Estimated by a model fitted to DFT

hexagonal BN [P6_3/mmc], migration of the La interstitial, hexagonal, q=+3 by estimated HSE06 => migration barrier 0.98 eV
cubic BAs [F-43m], V_B-mediated Cd_B diffusion, zinc-blende, q=+2 by ML-r2SCAN => migration barrier 3.53 eV
cubic GaSb [F-43m], migration of the La interstitial, zinc-blende, q=+3 by ML-estimated r2SCAN => migration barrier 1.33 eV
cubic Ge [Fd-3m], migration of the Mo interstitial, diamond-cubic, q=+3 by ML-estimated r2SCAN => migration barrier 1.38 eV
tetragonal HfSiO4 [I4_1/amd], migration of the Ru interstitial, zircon-type, q=0 by ML-estimated r2SCAN => migration barrier 0.67 eV
CaF2 [Fm-3m], Ge migration by the interstitial mechanism, fluorite-type, charge +2 by ML-predicted HSE06 => migration barrier 1.66 eV
monoclinic ZrO2 [P2_1/c], migration of the Hf interstitial, monoclinic, q=0 by surrogate r2SCAN => migration barrier 2.49 eV
orthorhombic YF3 [Pnma], migration of the Zr interstitial, orthorhombic, q=0 by ML-HSE06 => migration barrier 1.05 eV
TiO2 [P42/mnm], Mo migration by the interstitial mechanism, rutile, charge +6 by estimated HSE06 => migration barrier 1.26 eV
InGaAs2 [P-4m2], I migration by the interstitial mechanism, ordered zinc-blende, charge -1 by ML-predicted r2SCAN => migration barrier 0.77 eV
cubic CdTe [F-43m], migration of the Sn interstitial, zinc-blende, q=+4 by ML-r2SCAN => migration barrier 1.34 eV
C [Fd-3m], Ru migration by the vacancy mechanism, diamond-cubic, on C's site, paired with a vacancy of C, charge -2 by ML-r2SCAN => migration barrier 7.51 eV
cubic Sc2O3 [Ia-3], migration of the Y interstitial, bixbyite, q=+3 by ML-r2SCAN => migration barrier 2.13 eV
cubic Au [Fm-3m], V_Au-mediated O_Au diffusion, fcc by estimated r2SCAN => migration barrier 0.55 eV
cubic SiC [F-43m], migration of the Au interstitial, 3C, q=-1 by estimated r2SCAN => migration barrier 1.76 eV
hexagonal GaN [P6_3mc], migration of the Ru interstitial, wurtzite, q=+1 by ML-predicted r2SCAN => migration barrier 1.34 eV